Estimated by a model fitted to DFT

cubic ScS(100)/cubic HoTl(100) / ML-r2SCAN+rVV10 / W_sep 1.87 J/m^2
TiSi(210)/Hf(0001) interface / ML-r2SCAN+rVV10 (remark: this method has passed no lab check, and failed one on pairs that react) / W_sep 3.5 J/m^2
rhombohedral Bi(01-12)/D019 Ti3Al(0001) / ML-r2SCAN+rVV10 / W_sep 2.44 J/m^2
cubic Nb3Ge(100)/NaCl-type KI(100) / ML-r2SCAN+rVV10 (remark: this method failed a lab check: work of separation) / W_sep 0.81 J/m^2
tetragonal YSi2(001)/hexagonal Mg(0001) / ML-r2SCAN+rVV10 / W_sep 1.79 J/m^2
rutile-type RuO2(101)/rhombohedral SmSI(0001) / ML-r2SCAN+rVV10 (remark: this method failed a lab check: work of separation) / W_sep 0.3 J/m^2
orthorhombic Cu3Ge(100)/orthorhombic Ti6Ge5(110) / ML-r2SCAN+rVV10 / W_sep 3.02 J/m^2
tetragonal Pt3Ge(211)/hexagonal TaB2(0001) / ML-r2SCAN+rVV10 / W_sep 4.92 J/m^2
hexagonal Pt2Si3(10-10)/TiSi2(111) (Fddd) / ML-r2SCAN+rVV10 / W_sep 2.34 J/m^2
Imm2 Cu2SnTe3(101) on P-3m1 Nd2O3(0001) / ML-r2SCAN+rVV10 (remark: this method failed a lab check: work of separation) / W_sep 0.56 J/m^2
cubic TiNiSn(110)/cubic Sc4C3(110) / ML-r2SCAN+rVV10 / W_sep 2.7 J/m^2
hexagonal NbSi2(10-10)/cubic PtP2(110) / ML-r2SCAN+rVV10 (remark: this method failed a lab check: work of separation) / W_sep 2.8 J/m^2
layered hexagonal MgMoN2(10-12)/rock-salt NiO(100) / ML-r2SCAN+rVV10 / W_sep 1.34 J/m^2
Mn5Si3-type Y5Si3(0001)/hexagonal MoS2(0001) / ML-r2SCAN+rVV10 (remark: this method failed a lab check: work of separation) / W_sep 1.41 J/m^2
trigonal Ti2O(10-10)/tetragonal Mo3B2(100) / ML-r2SCAN+rVV10 / W_sep 5.24 J/m^2
C2 Ni5Ge3(100) on Im-3m Fe(100) / ML-r2SCAN+rVV10 / W_sep 3.79 J/m^2